Estimates, from a fitted model

Columns: ML-estimated electrical resistivity [μΩ cm]; ML-estimated highest phonon frequency ω_max [cm^-1]; ML-estimated coefficient of thermal conductivity [W/(m K)]
IrIn2 | 31, 193, 26.4
tetragonal LaAl1.2Si0.8 (space group I4_1/amd, No. 141) | 50, 404, 5.0
Ca5Ga2Si7 | 75, 415, 12.1
Ni2SmB2C | 39, 1020, 25.6
HoCr2Co2 | 70, 310, 9.2
Ta2VGe | 90, 262, 12.6
Lu11B25Rh9 | 80, 803, 12.4
Mn3Ir7 | 25, 233, 33.9
HfPd0.12V1.88Ga4 | 70, 307, 4.63
Lu7S | 90, 253, 6.5
Ba2C | 210, 382, 1.54
Ta0.97W0.03C | 32, 601, 49.8
Cr4P3 | 160, 439, 5.8
CeHfCo2Si3 | 71, 447, 7.3
HfTaNbVC4 | 100, 725, 17.6
LuGe3B2 | 44, 611, 21.1
La3CdO | 35, 276, 22.5